These calculated values have been blurred a little, so none is exact.

For Si on Al's site next to Si on Al's site in wurtzite AlN (P63mc), the approximate HSE06 E$_{bind}$ (neutral pair from neutral constituents, positive means attraction) is 0.8 eV.
The approximate HSE06 result for the E$_{bind}$ (neutral pair from neutral constituents, positive means attraction) of O replacing As next to an As-site vacancy (O$_\text{As}$–V$_\text{As}$) in zinc-blende aluminium arsenide (No. 216) (remark: the host may rearrange around O_As–v_As(0); O_As–v_As can rearrange into a lower defect) is 1.52 eV.
In the case of P replacing Si next to a Si-site vacancy (P$_\text{Si}$–V$_\text{Si}$) in alpha-quartz silicon dioxide, the E$_{bind}$ (neutral pair from neutral constituents, positive means attraction) from approximate HSE06 is 4.7 eV.
The approximate HSE06 number for the E$_{bind}$ (neutral pair from neutral constituents, positive means attraction) of Nb replacing Zr next to an O-site vacancy (Nb$_\text{Zr}$–V$_\text{O}$) in monoclinic zirconium oxide is about 0.5 eV.
Turning to B replacing Ga next to Sn replacing Ga (B$_\text{Ga}$–Sn$_\text{Ga}$) in α-gallium(III) nitride, the approximate HSE06 E$_{bind}$ (neutral pair from neutral constituents, positive means attraction) amounts to about 0.3 eV.
According to approximate HSE06, the E$_{bind}$ (neutral pair from neutral constituents, positive means attraction) for Zn replacing Ga next to a Ga interstitial (Zn$_\text{Ga}$–Ga$_\text{i}$) in β-gallia equals 3.6 eV.
[approximate HSE06] The E$_{bind}$ (neutral pair from neutral constituents, positive means attraction) for Mg on Zn's site next to Si on Ga's site in InGaZnO4 (P2/m, an ordered alloy) is about -0.36 eV.
The predicted E$_{bind}$ (neutral pair from neutral constituents, positive means attraction) for a substitutional Au atom next to an O interstitial defect (Au$_\text{Si}$–O$_\text{i}$) in elemental silicon-I, using approximate HSE06, is about 0.1 eV.
The approximate HSE06 functional places the E$_{bind}$ (neutral pair from neutral constituents, positive means attraction) for Y replacing La next to a La-site vacancy (Y$_\text{La}$–V$_\text{La}$) in hexagonal lanthanum(III) oxide (No. 164) (remark: the host may rearrange around Y_La–v_La(0); the host may rearrange around v_La(0)) at about -0.2 eV.
Applied to Zn replacing Al next to a H interstitial defect (Zn$_\text{Al}$–H$_\text{i}$) in wurtzite aluminium nitride (No. 186), approximate HSE06 gives the E$_{bind}$ (neutral pair from neutral constituents, positive means attraction) as 4.2 eV.
The value we adopt for the approximate HSE06 E$_{bind}$ (neutral pair from neutral constituents, positive means attraction) of a silicon divacancy (V$_\text{Si}$–V$_\text{Si}$) in 4H-carborundum (remark: v_Si–v_Si(0) can rearrange into a lower defect; v_Si can rearrange into a lower defect) is about 0.18 eV.
For reference, the approximate HSE06 E$_{bind}$ (neutral pair from neutral constituents, positive means attraction) for Si replacing Ga next to Sn replacing Ga (Si$_\text{Ga}$–Sn$_\text{Ga}$) in indium gallium zinc oxide (InGaZnO$_{4}$) (No. 10, an ordered alloy) is -0.05 eV.
